Machine-learning estimates, not calculations

[ML-predicted r2SCAN+rVV10] I41/a CaMoO4(101) on Pm-3m Ca3SnO(110): ideal work of separation (W_sep) = 1.2 J m-2
[ML-predicted r2SCAN+rVV10] Ti₂GaC (0001) on top of Pr (0001): ideal work of separation (W_sep) = 2.9 J m-2
[ML-predicted r2SCAN+rVV10] SrMoO₄ (112) on top of SrH₂ (100): ideal work of separation (W_sep) = 1 J m-2
[ML-predicted r2SCAN+rVV10] NdGa₂ (101̄1) on top of Cu₃Sn (021): ideal work of separation (W_sep) = 2.2 J m-2
[ML-predicted r2SCAN+rVV10] LaTaO₄ (001) on top of CaCN₂ (011̄2): ideal work of separation (W_sep) = 1.3 J m-2
[ML-predicted r2SCAN+rVV10] Ti₃AlC (100) on top of NdS (100): ideal work of separation (W_sep) = 2.3 J m-2
[ML-predicted r2SCAN+rVV10] MgBr₂ (0001) on top of SrGa₂Te₄ (110): ideal work of separation (W_sep) = 0.1 J m-2
[ML-predicted r2SCAN+rVV10] Pbcn W2C(101) on R-3m Bi(0001): ideal work of separation (W_sep) = 2.2 J m-2
[ML-predicted r2SCAN+rVV10] MnIr (112) on top of Nb₄O₅ (100): ideal work of separation (W_sep) = 3.6 J m-2
[ML-predicted r2SCAN+rVV10] Nb₃S₄ (101̄0) on top of Pt₂Ge (101̄0): ideal work of separation (W_sep) = 2.1 J m-2
[ML-predicted r2SCAN+rVV10] triclinic HfZrO₄ (001) [baddeleyite (001)] on top of TeO₃ (011̄2): ideal work of separation (W_sep) = 3.3 J m-2
[ML-predicted r2SCAN+rVV10] Fd-3m MgCu2(110) on Fm-3m NaCl(110) (remark: this method failed a lab check: work of separation): ideal work of separation (W_sep) = 0.6 J m-2
[ML-predicted r2SCAN+rVV10] Pbcn V2C(010) on C2/m MgV2O6(001) (remark: this method failed a lab check: work of separation): ideal work of separation (W_sep) = 2.5 J m-2
[ML-predicted r2SCAN+rVV10] P6/mmm HfB2(11-20) on Pm-3m LuPd(100): ideal work of separation (W_sep) = 4.1 J m-2
[ML-predicted r2SCAN+rVV10] NbO (100) on top of BaNbO₃ (110): ideal work of separation (W_sep) = 2.1 J m-2
[ML-predicted r2SCAN+rVV10] VIr₃ (110) on top of CoGe (001): ideal work of separation (W_sep) = 4.6 J m-2